Machine-learning estimates, not calculations

{"compound": "Au(001) on a Li3PO4(110) (lithiophosphate type) substrate", "method": "surrogate r²SCAN+rVV10", "remark": "this method failed a lab check: a work of adhesion's change between two substrates", "work of separation [J/m²]": 0.51}
{"compound": "TmOI(001) with a TbHg(111) overlayer", "method": "surrogate r²SCAN+rVV10", "remark": "this method failed a lab check: work of separation", "work of separation [J/m²]": 1.01}
{"compound": "Ba2Nb5O9(001) with a Zr3AlN(001) overlayer", "method": "surrogate r²SCAN+rVV10", "work of separation [J/m²]": 2.29}
{"compound": "La(111) on TaN-ended Ta2N(10−11) (ε-Fe2N structure)", "method": "surrogate r²SCAN+rVV10", "remark": "this method has passed no lab check, and failed one on pairs that react", "work of separation [J/m²]": 2.69}
{"compound": "Pm-3m FeNi3(111) on Fm-3m CaSe(100)", "method": "surrogate r²SCAN+rVV10", "remark": "this method failed a lab check: work of separation", "work of separation [J/m²]": 1.23}
{"compound": "BaAgP(10-10) with a CoGa3(100) overlayer", "method": "surrogate r²SCAN+rVV10", "remark": "this method failed a lab check: work of separation", "work of separation [J/m²]": 1.39}
{"compound": "CaMg2As2(0001) with a Mo2N(101) overlayer", "method": "surrogate r²SCAN+rVV10", "remark": "this method failed a lab check: work of separation", "work of separation [J/m²]": 2.39}
{"compound": "GdTaO4(001) with a trigonal GeO2(10-10) overlayer", "method": "surrogate r²SCAN+rVV10", "work of separation [J/m²]": 2.5}
{"compound": "MoB(001) with a VN(100) overlayer", "method": "surrogate r²SCAN+rVV10", "work of separation [J/m²]": 2.77}
{"compound": "Co2B(110) with an IrSi(011) overlayer", "method": "surrogate r²SCAN+rVV10", "work of separation [J/m²]": 4.27}
{"compound": "Ti5Si3(0001) with a Cu(100) overlayer", "method": "surrogate r²SCAN+rVV10", "work of separation [J/m²]": 3.25}
{"compound": "MgO2H2(0001) with a Te2O5(001) overlayer", "method": "surrogate r²SCAN+rVV10", "work of separation [J/m²]": 0.38}
{"compound": "Fm-3m ThN(100) on P63/mmc Ta4AlC3(0001)", "method": "surrogate r²SCAN+rVV10", "work of separation [J/m²]": 2.34}
{"compound": "NiSb2(101) with an YbPd(110) overlayer", "method": "surrogate r²SCAN+rVV10", "work of separation [J/m²]": 1.9}
{"compound": "TaB2(10-11) with an ErAs(100) overlayer", "method": "surrogate r²SCAN+rVV10", "work of separation [J/m²]": 1.62}
{"compound": "MoP(10-10) with a TaTe2(20-1) overlayer", "method": "surrogate r²SCAN+rVV10", "work of separation [J/m²]": 0.59}
{"compound": "Y2C3(110) with a CuAl2(110) overlayer", "method": "surrogate r²SCAN+rVV10", "work of separation [J/m²]": 2.2}
{"compound": "PbSe(100) with a TiN(100) overlayer", "method": "surrogate r²SCAN+rVV10", "remark": "this method failed a lab check: work of separation", "work of separation [J/m²]": 0.85}
{"compound": "Fm-3m Rh(100) on Fm-3m CoO(100)", "method": "surrogate r²SCAN+rVV10", "remark": "this method failed a lab check: work of separation", "work of separation [J/m²]": 1.77}
{"compound": "Fm-3m PrH2(110) on Fd-3m MgAl2O4(100)", "method": "surrogate r²SCAN+rVV10", "remark": "this method failed a lab check: work of separation", "work of separation [J/m²]": 1.92}
{"compound": "CaAgAs(10-10) with a Ta2C(0001) overlayer", "method": "surrogate r²SCAN+rVV10", "remark": "this method failed a lab check: work of separation", "work of separation [J/m²]": 3.15}
{"compound": "Pm-3m TiRu(111) on P-6m2 TaN(10-11)", "method": "surrogate r²SCAN+rVV10", "work of separation [J/m²]": 4.73}
{"compound": "GdAlO3(100) with a Fe3C(010) overlayer", "method": "surrogate r²SCAN+rVV10", "remark": "this method failed a lab check: work of separation", "work of separation [J/m²]": 2.07}
{"compound": "Bi2In4S9(001) with a rhombohedral LaAlO3(01-12) overlayer", "method": "surrogate r²SCAN+rVV10", "work of separation [J/m²]": 0.93}
{"compound": "P63/mmc AlTi4N3(0001) on Fm-3m ThN(100)", "method": "surrogate r²SCAN+rVV10", "work of separation [J/m²]": 2.34}
{"compound": "ZnSnAs2(110) with a Cr(110) overlayer", "method": "surrogate r²SCAN+rVV10", "remark": "this method failed a lab check: work of separation", "work of separation [J/m²]": 2.48}
{"compound": "P4/mmm NbIr(100) on I4/mcm W5Si3(110)", "method": "surrogate r²SCAN+rVV10", "work of separation [J/m²]": 5.03}
{"compound": "I4/m Ti4O5(100) on R-3m PtCoO2(11-20)", "method": "surrogate r²SCAN+rVV10", "work of separation [J/m²]": 3.02}
{"compound": "BaTe2(112) with a ZrRu(100) overlayer", "method": "surrogate r²SCAN+rVV10", "remark": "this method failed a lab check: work of separation", "work of separation [J/m²]": 2.28}
{"compound": "Mg(0001) with a Cs(110) overlayer", "method": "surrogate r²SCAN+rVV10", "work of separation [J/m²]": 0.47}
{"compound": "CuZn(110) on RhSi(110) (FeSi structure)", "method": "surrogate r²SCAN+rVV10", "remark": "this method has passed no lab check, and failed one on pairs that react", "work of separation [J/m²]": 2.58}
{"compound": "GeF2(100) with a MgS(100) overlayer", "method": "surrogate r²SCAN+rVV10", "work of separation [J/m²]": 0.46}